Machine-learning estimates for real and hypothetical materials (not simulated directly).

According to ML-DFT (r2SCAN), crystalline Pd3AlN4 on amorphous Al2O3 (remark: a learned potential made the glass; this method failed a lab check) has an effective work function of 4.33 eV.

At the ML-DFT (r2SCAN) level, a-HfSiO<sub>4</sub> with a crystalline LuHf metal gate (remark: a learned potential made the glass; this method failed a lab check) shows an effective work function of 3.70 eV.

According to ML-DFT (r2SCAN), crystalline Pd3Ir on amorphous ZrO2 with 4.5 O/nm² between them (remark: a learned potential made the glass; this method failed a lab check) has an effective work function of 5.73 eV.

According to ML-DFT (r2SCAN), a-HfO<sub>2</sub> with a Bi<sub>3</sub>Ga metal gate (remark: a learned potential made the glass; this method failed a lab check) has an effective work function of 4.21 eV.

At the ML-DFT (r2SCAN) level, a-Al<sub>2</sub>O<sub>3</sub> with a largely disordered MnTl metal gate (remark: a learned potential made the glass; this method failed a lab check) shows an effective work function of 4.01 eV.

At the ML-DFT (r2SCAN) level, a-ZrO<sub>2</sub> with a FeRu metal gate, with 4.5 O/nm² at the interface (remark: a learned potential made the glass; this method failed a lab check) shows an effective work function of 4.76 eV.

At the ML-DFT (r2SCAN) level, a-ZrO<sub>2</sub> with a crystalline TaWC<sub>2</sub> metal gate, with 7 O/nm² at the interface (remark: a learned potential made the glass; this method failed a lab check) shows an effective work function of 4.15 eV.

According to ML-DFT (r2SCAN), crystalline TaVN2 on amorphous Al2O3 (remark: a learned potential made the glass; this method failed a lab check) has an effective work function of 3.42 eV.

At the ML-DFT (r2SCAN) level, a-SiO<sub>2</sub> with an Ag<sub>3</sub>Sc metal gate (remark: a learned potential made the glass; this method failed a lab check) shows an effective work function of 3.71 eV.

According to ML-DFT (r2SCAN), largely disordered VTc on amorphous HfSiO4 (remark: a learned potential made the glass; this method failed a lab check) has an effective work function of 4.26 eV.

According to ML-DFT (r2SCAN), a-Al<sub>2</sub>O<sub>3</sub> with a MoV metal gate (remark: a learned potential made the glass; this method failed a lab check) has an effective work function of 3.94 eV.

According to ML-DFT (r2SCAN), a-HfO<sub>2</sub> with a WZn metal gate, with 2 O/nm² at the interface (remark: a learned potential made the glass; this method failed a lab check) has an effective work function of 4.21 eV.

At the ML-DFT (r2SCAN) level, a-HfO<sub>2</sub> with a Ru<sub>3</sub>Nb metal gate (remark: a learned potential made the glass; this method failed a lab check) shows an effective work function of 4.17 eV.

At the ML-DFT (r2SCAN) level, a-ZrO<sub>2</sub> with a crystalline WZrN<sub>2</sub> metal gate (remark: a learned potential made the glass; this method failed a lab check) shows an effective work function of 4.16 eV.

According to ML-DFT (r2SCAN), a-ZrO<sub>2</sub> with a largely disordered NiW metal gate (remark: a learned potential made the glass; this method failed a lab check) has an effective work function of 4.05 eV.

According to ML-DFT (r2SCAN), CaNi on amorphous ZrO2 (remark: a learned potential made the glass; this method failed a lab check) has an effective work function of 3.57 eV.